Surrogate-model predictions

Calculations on a nearest-neighbor pair of a Li atom occupying a Si site and a Ca atom occupying a Si site in β-Si3N4 with ML-estimated HSE06 (remark: shallow levels aren't counted) yield a transition level above valence band (+1/0) of 0.4 eV.

Calculations on a Si-on-O substitution next to the vanadium interstitial in theta-Al₂O₃ with ML-hybrid DFT (HSE06) (remark: shallow levels aren't counted) yield a transition level above valence band (+2/+1) of 2.66 eV.

With surrogate HSE06, we obtain for a complex of Hf on the Al sublattice and La at a site normally held by Al at nearest-neighbour separation in wurtzite AlN (remark: shallow levels aren't counted) a +2/+1 charge-state transition energy above the VBM of 0.14 eV.

Calculations on interstitial Cl and the H interstitial on neighbouring sites in beta-SiC with surrogate HSE06 yield a binding energy for all-neutral constituents of 2.5 eV.

Calculations on the nearest-neighbour pair of Y on the Ca sublattice and one Hf atom in place of a host Ca atom in fluorite CaF2 with ML-predicted HSE06 yield a binding energy (positive if they attract) (Fermi level at the conduction band's bottom) of 0.23 eV.

Calculations on the Be-on-Hf substitution next to an empty O lattice site in monoclinic HfO2 with ML-HSE06 (remark: shallow levels aren't counted) yield a thermodynamic charge transition level (-1/-2) from the valence band of 5.04 eV.

Calculations on a nearest-neighbor pair of an extra, interstitial C atom and Cd on the Ga site in wurtzite GaN (space group P63mc) with estimated HSE06 (remark: shallow levels aren't counted) yield a transition level above valence band (+1/0) of 1.74 eV.

Calculations on Al on Ti's site next to interstitial Mn in anatase TiO2 (space group I41/amd) with surrogate HSE06 (remark: shallow levels aren't counted) yield a depth of the 0/-1 level below the CBM of 0.26 eV.

Calculations on Ge migration by the interstitial mechanism in HfSiO4 (space group I41/amd) (zircon-type, charge +2) with ML-estimated r2SCAN yield a migration enthalpy of 1.01 eV.

With ML-HSE06, we obtain for a nearest-neighbor pair of a Ti atom occupying a Ge site and P in place of one O atom in alpha-quartz GeO2 a binding energy (positive if they attract) (P_O(-1) + Ti_Ge(0) → P_O–Ti_Ge(-1)) of 0.07 eV.

With surrogate HSE06, we obtain for interstitial Li beside substitutional Sn on the Ga sublattice in zinc-blende GaAs (space group F-43m) a binding energy (positive if they attract) (Sn_Ga(+1) + Li_i(+1) → Sn_Ga–Li_i(+2)) of -0.32 eV.

Calculations on the first-neighbour pair formed by a single Ba atom replacing Zr and Ca substituting for Zr in monoclinic ZrO2 with estimated HSE06 yield an association energy for Ba_Zr(-2) + Ca_Zr(-2) → Ba_Zr–Ca_Zr(-4) of -0.45 eV.

Calculations on a nearest-neighbor pair of a vacancy on the Zr site and In replacing a Zr atom in HfZrO4 (space group Pc) (an ordered alloy) with estimated HSE06 yield a E_B (neutral) of 0.83 eV.

Calculations on Cl substituting for O beside substitutional C on the Sn sublattice in rutile SnO2 with estimated HSE06 (remark: shallow levels aren't counted) yield a transition level below conduction band (+3/+2) of 2.58 eV.

Calculations on a complex of a Nb atom occupying a Ga site and substitutional Si on the Ga sublattice in β-Ga2O3 with estimated HSE06 (remark: shallow levels aren't counted) yield a transition level below conduction band (+2/+1) of 0.89 eV.

Calculations on a N_Si substitution paired with a Ni atom occupying a Si site in silicon with ML-HSE06 (remark: shallow levels aren't counted) yield a transition level above valence band (0/-1) of 0.6 eV.

Calculations on a Mo atom occupying a B site beside F replacing a N atom in h-BN with surrogate HSE06 yield a binding energy for F_N(0) + Mo_B(-1) → F_N–Mo_B(-1) of 3.74 eV.